Approximate values from a learned model (not calculations):

We ran ML-r2SCAN on Zr₃TiSiSnC₂ in #119 and found that its ρλ is 21.8 ×10⁻¹⁶ Ω m².
We ran ML-r2SCAN on Ti₃TaBO in #164 (remark: probably metallic, and in good metals electrons carry most of the heat) and found that its minimal lattice thermal conductivity (k_min) is 1.36 W/m·K.
We ran ML-r2SCAN+rVV10 on a neutral Zn vacancy in TiZnBi2 in I4/mmm (Zn-rich) and found that its formation energy before geometry optimization is 0.52 eV.
We ran ML-r2SCAN on Sr3Al2Sn4 in C2/m and found that its Poisson ratio is 0.257.
When Y₁₃Bi₂Te₁₂ in #31 is calculated with ML-r2SCAN+rVV10, the vibrational free energy at 298 K is -53 meV/atom.
When InPS₅ in #10 is calculated with ML-HSE06, the optical anisotropy Δn is 0.345.
We ran ML-r2SCAN on Sr₂Ca₂Ti₃Sn₃ in #5 and found that its imaginary part of the dielectric function at 633 nm is 16.6.
We ran ML-r2SCAN+rVV10 on Ba₂Ca₂Zn₃HgTe₈ in #2 and found that its vibrational free energy at 1000 K is -533 meV/atom.
We ran ML-r2SCAN on RuAuMn₂ in #123 and found that its C44 is 101.1 GPa.
When PuF3 in P2/c is calculated with ML-HSE06+D3, the volume per atom is 13.7 Å³/atom.
We ran ML-r2SCAN on YScSi2O7 in P2/c and found that its mean LO phonon frequency ω_LO is 72.9 meV.
When double perovskite NaLaMgWO₆ in #12 is calculated with ML-r2SCAN, the predicted minimum direct band gap with spin-orbit coupling is 3.62 eV.
We ran ML-r2SCAN+U on K3NiNp2O9 in P-3m1 and found that its SOC-corrected formation energy is -2.56 eV per atom.
We ran ML-r2SCAN+U on CaFe₃O(VO₄)₃ in #11 (at 300 K) and found that its phonon frequency below which 90% of the heat is carried is 204 1/cm.
When Y₂Pt₃NSi₄ in #115 is calculated with ML-r2SCAN (remark: probably metallic, and in good metals electrons carry most of the heat), the minimal lattice thermal conductivity (k_min) is 0.90 W/m·K.
We ran ML-r2SCAN on Ce₄Rh₁₂Ge in #229 and found that its C11 is 231 GPa.